Compound & Space group & Method & Plasma frequency [eV] \\
\hline
tetragonal AuAs$_3$ & I$\bar{4}$2d, #122 & ML-r²SCAN & 3.4 \\
rhombohedral LaTaTiGaN$_4$ & R$\bar{3}$m, #166 & ML-r²SCAN & 4.0 \\